Surrogate-model predictions

Within ML-predicted hybrid DFT (HSE06), the Ni interstitial complexed with Te substituting for O in hexagonal La2O3 (P-3m1) is found to have a binding energy (positive if they attract) (Te_O(+6) + Ni_i(+2) → Te_O–Ni_i(+8)) of -1.24 eV.
Within ML-estimated hybrid DFT (HSE06), O substituting for N complexed with Hf substituting for B in cubic BN is found to have a binding energy (positive if they attract) (Hf_B(-1) + O_N(+1) → Hf_B–O_N(0)) of 2.96 eV.
Within ML-predicted hybrid DFT (HSE06), the Cr interstitial complexed with a substitutional Te impurity in Ge-I is found to have a binding energy (positive if they attract) (Te_Ge(+2) + Cr_i(0) + e⁻ → Te_Ge–Cr_i(+1)) of 0.49 eV.
Within surrogate hybrid DFT (HSE06), the Ni interstitial complexed with Mg substituting for Hf in monoclinic HfO2 (P2_1/c) is found to have a binding energy (positive if they attract) (Mg_Hf(-2) + Ni_i(+1) → Mg_Hf–Ni_i(-1)) of 1.34 eV.
Re substituting for Si complexed with Ca substituting for Si in α-quartz SiO2 was studied in ML-predicted hybrid DFT (HSE06), where its binding energy (positive if they attract) (Fermi level at the conduction band's bottom) equals -0.99 eV.
Nb substituting for Zn complexed with Mn substituting for Zn in wurtzite ZnO was studied in ML-hybrid DFT (HSE06), where its binding energy (positive if they attract) (Fermi level at the valence band's top) equals -0.94 eV.
Re substituting for Al complexed with P substituting for Al in sapphire (Al2O3) was studied in ML-hybrid DFT (HSE06), where its binding energy (positive if they attract) (between neutral defects) equals 1.29 eV.
Within ML-estimated hybrid DFT (HSE06), Fe substituting for Ga complexed with Cl substituting for N in wurtzite GaN (P6_3mc) is found to have a binding energy (positive if they attract) (Fermi level at mid-gap) of 0.51 eV.
Within ML-predicted hybrid DFT (HSE06), a substitutional B impurity complexed with a substitutional As impurity in c-Si is found to have a binding energy (positive if they attract) (Fermi level at the conduction band's bottom) of 0.37 eV.
The Ni interstitial complexed with Sn substituting for Hf in hafnon (HfSiO4) was studied in ML-estimated hybrid DFT (HSE06), where its binding energy (positive if they attract) (between neutral defects) equals 0.59 eV.
The Cu interstitial complexed with Sn substituting for Zr in monoclinic ZrO2 was studied in estimated hybrid DFT (HSE06), where its binding energy (positive if they attract) (Sn_Zr(0) + Cu_i(+3) → Sn_Zr–Cu_i(+3)) equals 0.23 eV.
W substituting for Y complexed with Ga substituting for Y in cubic Y2O3 was studied in estimated hybrid DFT (HSE06), where its binding energy (positive if they attract) (Ga_Y(0) + W_Y(+2) → Ga_Y–W_Y(+2)) equals 0.55 eV.
Sn on Si's site next to a vacancy of Si in 4H-SiC (P63mc) was studied in estimated hybrid DFT (HSE06), where its binding energy (positive if they attract) (between neutral defects) equals 0.15 eV.
Interstitial O complexed with the Cu interstitial in β-Ga2O3 was studied in surrogate hybrid DFT (HSE06), where its binding energy (positive if they attract) (Cu_i(+1) + O_i(-2) → Cu_i–O_i(-1)) equals 1.46 eV.
Within ML-estimated hybrid DFT (HSE06), a substitutional Sn impurity complexed with a substitutional Si impurity in cubic diamond (C) is found to have a binding energy (positive if they attract) (Si_C(0) + Sn_C(0) + 2 h⁺ → Si_C–Sn_C(+2)) of -1.79 eV.
The Li interstitial complexed with Sb substituting for Si in sinoite (Si2N2O) was studied in surrogate hybrid DFT (HSE06), where its binding energy (positive if they attract) (Fermi level at the valence band's top) equals -0.59 eV.
Within ML-predicted hybrid DFT (HSE06), Te on O's site next to a vacancy of Be in wurtzite BeO (P63mc) is found to have a binding energy (positive if they attract) (Te_O(+2) + v_Be(+1) → Te_O–v_Be(+3)) of 5.86 eV.
Within ML-predicted hybrid DFT (HSE06), Mg substituting for In complexed with Cl substituting for P in zinc-blende InP is found to have a binding energy (positive if they attract) (Cl_P(+2) + Mg_In(-1) → Cl_P–Mg_In(+1)) of 1.02 eV.
Within ML-predicted hybrid DFT (HSE06), Te substituting for O complexed with F substituting for O in indium gallium zinc oxide InGaZnO4 (P2/m) (ordered alloy) is found to have a binding energy (positive if they attract) (F_O(+1) + Te_O(0) → F_O–Te_O(+1)) of 0.3 eV.
Cd on Hf's site next to a vacancy of O in HfZrO4 (Pc) (an ordered alloy) was studied in surrogate hybrid DFT (HSE06), where its binding energy (positive if they attract) (Cd_Hf(-2) + v_O(+2) → Cd_Hf–v_O(0)) equals 1.63 eV.
The C interstitial complexed with a Te vacancy in zinc-blende CdTe (F-43m) was studied in ML-hybrid DFT (HSE06), where its binding energy (positive if they attract) (between neutral defects) equals 1.24 eV.
Within surrogate hybrid DFT (HSE06), Sn substituting for Si complexed with Ge substituting for Zr in ZrSiO4 (I4_1/amd) is found to have a binding energy (positive if they attract) (Ge_Zr(0) + Sn_Si(0) → Ge_Zr–Sn_Si(0)) of 0.38 eV.
Sr substituting for Ge complexed with P substituting for Ge in quartz-type GeO2 was studied in surrogate hybrid DFT (HSE06), where its binding energy (positive if they attract) (P_Ge(+1) + Sr_Ge(-1) → P_Ge–Sr_Ge(0)) equals 1.62 eV.
Ca on Cu's site next to Mg on Cu's site in Cu2O (Pn-3m) was studied in estimated hybrid DFT (HSE06), where its binding energy (positive if they attract) (Ca_Cu(+1) + Mg_Cu(-1) → Ca_Cu–Mg_Cu(0)) equals 0.88 eV.
Within ML-hybrid DFT (HSE06), Sc substituting for Al complexed with Lu substituting for La in rhombohedral AlLaO3 is found to have a binding energy (positive if they attract) (Lu_La(0) + Sc_Al(+1) → Lu_La–Sc_Al(+1)) of 0.18 eV.
S substituting for N complexed with As substituting for N in w-AlN was studied in ML-estimated hybrid DFT (HSE06), where its binding energy (positive if they attract) (As_N(+1) + S_N(+1) → As_N–S_N(+2)) equals -0.29 eV.
Within ML-predicted hybrid DFT (HSE06), Si substituting for In complexed with B substituting for In in CuAu-I ordered In0.5Ga0.5As (ordered alloy) is found to have a binding energy (positive if they attract) (between neutral defects) of -0.14 eV.
B on Si's site next to Li on Si's site in zinc-blende SiGe (F-43m) (an ordered alloy) was studied in ML-hybrid DFT (HSE06), where its binding energy (positive if they attract) (B_Si(-1) + Li_Si(-2) → B_Si–Li_Si(-3)) equals -0.4 eV.
The Cr interstitial complexed with a Zn vacancy in zinc-blende ZnSe (F-43m) was studied in surrogate hybrid DFT (HSE06), where its binding energy (positive if they attract) (Fermi level at the conduction band's bottom) equals 0.76 eV.
Mg substituting for Si complexed with C substituting for N in beta-Si3N4 was studied in ML-hybrid DFT (HSE06), where its binding energy (positive if they attract) (C_N(0) + Mg_Si(-2) → C_N–Mg_Si(-2)) equals -0.33 eV.
The Na interstitial complexed with a S vacancy in 2H-MoS2 was studied in ML-estimated hybrid DFT (HSE06), where its binding energy (positive if they attract) (v_S(-2) + Na_i(+1) → v_S–Na_i(-1)) equals 1.25 eV.